Estimates, from a fitted model

compound | ML-estimated formation energy [eV/at.]
CrCl -0.89
Y3TmO6 -3.94
cubic ZrGa₁.₁₃Ca₁.₈₇ [Pm3̄m, No. 221] -0.34
Ba2GaP3O11 [P-1] -2.87
InLi₃N₂ -0.49
CaCs₃F₈I -2.86
MnCd2O4 -1.59
Gd₁₃Sn₅ -0.63
H₂MnN₅Se 0.18
Y2Se3 -2.14
Cl₇Fe₂K -1.31
Te₃Yb₂ -1.46
H₂Zn 0.04
CdNNi₂ -0.02
Ba₅F₁₈Pb₂ -3.35
FIr₂ -0.26
Cu₃Zr -0.17
InO -1.59
Gd₁₅Sm₂₂ -0.05
Au₂Ba₃ -0.62
Rb2CrS4 [I4/mmm] -1.02
LaYOF4 -4.33
NaP₃ -0.25
cubic BiV [Fm3̄m, No. 225] -0.03
Nb3Au0.13Pt0.87 -0.35
Sb₆Y -0.35
orthorhombic GdCo₀.₈Ni₀.₂O₂.₉₆₈ [Pnma, No. 62] -2.59
rhombohedral Fe₁.₉₄Ti₀.₀₆O₃ [R3̄c, No. 167] -1.76
rhombohedral F₆PbSi [R3̄m, No. 166] -3.05
HfAl₁.₀₁Zn₁.₉₉ -0.40
GaRb -0.17
Mg2AsHO5 -2.26